Surrogate-model predictions

When fluorine on the oxygen site adjacent to niobium on the hafnium site in monoclinic hafnium dioxide (#14) is calculated with surrogate HSE06 (remark: shallow levels aren't counted), the transition level above valence band (+1/0) is 4.12 eV.
When lanthanum on the indium site adjacent to molybdenum on the indium site in bixbyite indium sesquioxide (#206) is calculated with ML-predicted HSE06 (remark: shallow levels aren't counted), the transition level below conduction band (+2/+1) is 0.27 eV.
We ran surrogate HSE06 on carbon on the oxygen site adjacent to yttrium on the aluminum site in θ-aluminium oxide and found that its binding energy (positive if they attract) (C_O(+3) + Y_Al(0) → C_O–Y_Al(+3)) is 0.78 eV.
When silicon on the gallium site adjacent to a zinc monovacancy in indium gallium zinc oxide (InGaZnO₄) (#10) (ordered alloy phase) is calculated with ML-estimated HSE06 (remark: shallow levels aren't counted), the transition level above valence band (+2/-1) is 0.89 eV.
We ran ML-estimated HSE06 on lanthanum on the gallium site adjacent to hydrogen at an interstitial site in gallium(III) arsenide (GaAs) and found that its binding energy (positive if they attract) (La_Ga(0) + H_i(+1) → La_Ga–H_i(+1)) is 0.36 eV.
We ran ML-estimated HSE06 on fluorine on the silicon site adjacent to a silicon antisite on the carbon site in 4H-carborundum and found that its binding energy (positive if they attract) (Fermi level at mid-gap) is 2.64 eV.
We ran ML-predicted HSE06 on I migration by the interstitial mechanism in ZrO2 (P42/nmc) (tetragonal, charge -1) and found that its migration barrier is 1.12 eV.
We ran estimated HSE06 on Zr on Mg's site next to a vacancy of Mg in MgO (Fm-3m) and found that its binding energy (positive if they attract) (between neutral defects) is 10.49 eV.
When a substitutional bismuth dopant adjacent to a substitutional magnesium dopant in cubic diamond (carbon) is calculated with ML-predicted HSE06, the binding energy (positive if they attract) (Fermi level at mid-gap) is 4.99 eV.
When aluminum on the gallium site adjacent to potassium at an interstitial site in gallium(III) nitride (GaN) is calculated with ML-HSE06, the binding energy (positive if they attract) (between neutral defects) is 0.05 eV.
When magnesium on the molybdenum site adjacent to niobium on the molybdenum site in 2H-molybdenum(IV) sulfide (#194) is calculated with ML-HSE06, the binding energy (positive if they attract) (Mg_Mo(0) + Nb_Mo(-1) + h⁺ → Mg_Mo–Nb_Mo(0)) is 0.33 eV.
We ran surrogate HSE06 on Ga on B's site next to Mg on B's site in h-BN (P63/mmc) (remark: shallow levels aren't counted) and found that its transition level above valence band (+1/0) is 1.29 eV.
When zirconium on the gallium site adjacent to lithium at an interstitial site in β-gallia is calculated with estimated HSE06, the binding energy (positive if they attract) (Fermi level at mid-gap) is -0.39 eV.
We ran ML-predicted HSE06 on beryllium on the hafnium site adjacent to hydrogen at an interstitial site in zircon-type hafnium orthosilicate and found that its binding energy (positive if they attract) (Fermi level at the valence band's top) is 0.58 eV.
When bismuth on the silicon site adjacent to sulfur on the silicon site in zinc-blende Si₀.₅Ge₀.₅ (ordered alloy phase) is calculated with surrogate HSE06, the binding energy (positive if they attract) (Bi_Si(-1) + S_Si(0) → Bi_Si–S_Si(-1)) is 0.44 eV.
We ran surrogate HSE06 on sodium on the zinc site adjacent to tantalum on the zinc site in zinc-blende ZnS (#216) and found that its binding energy (positive if they attract) (Na_Zn(-1) + Ta_Zn(0) → Na_Zn–Ta_Zn(-1)) is 0.12 eV.
We ran ML-estimated HSE06 on boron on the hafnium site adjacent to yttrium on the hafnium site in ordered Hf₀.₅Zr₀.₅O₂ (#7) (ordered alloy phase) and found that its binding energy (positive if they attract) (B_Hf(-1) + Y_Hf(-1) → B_Hf–Y_Hf(-2)) is 0.2 eV.
We ran ML-r2SCAN on F migration by the interstitial mechanism in AlAs (F-43m) (zinc-blende, charge +1) and found that its migration barrier is 1.55 eV.
When germanium on the aluminum site adjacent to tungsten on the aluminum site in aluminium nitride (AlN) is calculated with ML-HSE06, the binding energy (positive if they attract) (Ge_Al(+1) + W_Al(+1) → Ge_Al–W_Al(+2)) is -0.45 eV.
When sodium on the beryllium site adjacent to nickel at an interstitial site in bromellite (beryllia) is calculated with ML-predicted HSE06, the binding energy (positive if they attract) (Fermi level at mid-gap) is 1.14 eV.
When Mn migration by the interstitial mechanism in Si (Fd-3m) (diamond-cubic, charge -1) is calculated with ML-predicted r2SCAN, the migration barrier is 0.74 eV.
When selenium on the oxygen site adjacent to an oxygen monovacancy in tetragonal strontium titanium oxide (#140) is calculated with ML-HSE06, the binding energy (positive if they attract) (Se_O(+2) + v_O(+2) → Se_O–v_O(+4)) is 0.29 eV.
When P on Si's site next to Zr on Si's site in β-Si3N4 (P63/m) is calculated with ML-estimated HSE06 (remark: shallow levels aren't counted), the transition level above valence band (-1/-2) is 4.73 eV.
We ran ML-estimated HSE06 on tellurium on the oxygen site adjacent to zirconium on the titanium site in rutile titania (#136) and found that its binding energy (positive if they attract) (Te_O(+4) + Zr_Ti(0) → Te_O–Zr_Ti(+4)) is 0.04 eV.